Machine-learning estimates, not calculations

baddeleyite-type hafnium oxide, carbon substitutional on hafnium complexed with an interstitial chromium atom / ML-predicted DFT-HSE06 / pairing energy (isolated defects minus complex) for (C(Hf)–Cr(i))′′′′ from C(Hf)′′′′ + Cr(i)^{×}: 2.85 eV